Surrogate-model predictions for possibly hypothetical materials

According to ML-r²SCAN+D3, a-As$_{0.18}$S$_{0.82}$ (remark: a learned potential made the glass) has a predicted electronic band gap ignoring tail states of 2.26 eV.
At the ML-HSE06 level, amorphous silicon magnesium oxynitride (Mg/(Si+Mg) = 0.4, N/(N+O) = 0.32) (remark: a learned potential made the glass) shows a predicted gap with tail states of 4.27 eV.
At the ML-r2SCAN level, amorphous Si42Sr38Sc20 oxynitride with 35% N (remark: a learned potential made the glass) shows a predicted gap with tail states of 2.90 eV.
At the ML-r2SCAN level, a-Si$_{0.54}$Mg$_{0.38}$Ti$_{0.08}$O$_{1.62}$ (remark: a learned potential made the glass) shows a predicted gap with tail states of 3.23 eV.
At the ML-HSE06 level, amorphous silicon magnesium yttrium oxynitride (Mg/(Si+Mg+Y) = 0.25, Y/(Si+Mg+Y) = 0.22, N/(N+O) = 0.36) (remark: a learned potential made the glass) shows a predicted gap with tail states of 4.32 eV.
At the ML-HSE06 level, a-Si$_{0.12}$As$_{0.21}$Te$_{0.21}$Se$_{0.46}$ (remark: a learned potential made the glass) shows a predicted electronic band gap ignoring tail states of 2.02 eV.
At the ML-HSE06 level, a-Ga$_{0.05}$Sb$_{0.14}$Te$_{0.67}$Se$_{0.14}$ (remark: a learned potential made the glass) shows a predicted electronic band gap ignoring tail states of 1.20 eV.
According to ML-r2SCAN, a-Si$_{0.95}$Y$_{0.05}$O$_{1.98}$ (remark: a learned potential made the glass) has a predicted gap with tail states of 5.18 eV.
At the ML-r²SCAN+D3 level, amorphous As41Si24Se26Te9 (remark: a learned potential made the glass) shows a predicted electronic band gap ignoring tail states of 1.58 eV.
At the ML-HSE06 level, amorphous Ge38Sb15Te47 (remark: a learned potential made the glass) shows a predicted electronic band gap ignoring tail states of 1.19 eV.
According to ML-r2SCAN, amorphous silicon lanthanum magnesium oxynitride (La/(Si+La+Mg) = 0.32, Mg/(Si+La+Mg) = 0.27, N/(N+O) = 0.23) (remark: a learned potential made the glass) has a predicted gap with tail states of 3.17 eV.
According to ML-HSE06, a-Ga$_{0.05}$As$_{0.2}$Se$_{0.75}$ (remark: a learned potential made the glass) has a predicted electronic band gap ignoring tail states of 2.05 eV.
At the ML-r2SCAN level, amorphous silicon aluminum oxynitride (Al/(Si+Al) = 0.38, N/(N+O) = 0.13) (remark: a learned potential made the glass) shows a predicted gap with tail states of 3.93 eV.
At the ML-r2SCAN level, a-Si$_{0.69}$Y$_{0.14}$Mg$_{0.09}$Ti$_{0.08}$O$_{1.84}$ (remark: a learned potential made the glass) shows a predicted gap with tail states of 3.44 eV.
According to ML-r²SCAN+D3, amorphous Sb16Al8Ge16S60 (remark: a learned potential made the glass) has a predicted electronic band gap ignoring tail states of 2.10 eV.
According to ML-r2SCAN, amorphous Al71Si21Ti8 oxide (remark: a learned potential made the glass) has a predicted gap with tail states of 3.21 eV.
At the ML-HSE06 level, a-Ga$_{0.15}$Ge$_{0.17}$As$_{0.14}$Te$_{0.29}$Se$_{0.25}$ (remark: a learned potential made the glass) shows a predicted electronic band gap ignoring tail states of 1.66 eV.
At the ML-HSE06 level, a-Si$_{0.1}$Sb$_{0.14}$Se$_{0.32}$S$_{0.44}$ (remark: a learned potential made the glass) shows a predicted electronic band gap ignoring tail states of 2.22 eV.
According to ML-r2SCAN, amorphous 88SiO2-12TiO2 (mol%) (remark: a learned potential made the glass) has a predicted gap with tail states of 4.03 eV.
At the ML-r2SCAN level, amorphous silicon aluminum oxynitride (Al/(Si+Al) = 0.36, N/(N+O) = 0.29) (remark: a learned potential made the glass) shows a predicted gap with tail states of 3.72 eV.
According to ML-HSE06, a-Ga$_{0.09}$Si$_{0.16}$As$_{0.15}$Te$_{0.37}$Se$_{0.23}$ (remark: a learned potential made the glass) has a predicted electronic band gap ignoring tail states of 1.78 eV.
At the ML-r²SCAN+D3 level, amorphous Ge23Te46Ga31 (remark: a learned potential made the glass) shows a predicted electronic band gap ignoring tail states of 1.26 eV.
At the ML-HSE06 level, a-B$_{0.27}$Se$_{0.64}$S$_{0.09}$ (remark: a learned potential made the glass) shows a predicted electronic band gap ignoring tail states of 2.52 eV.
According to ML-HSE06, amorphous S61Ti39 oxynitride with 12% N (remark: a learned potential made the glass) has a predicted gap with tail states of 3.34 eV.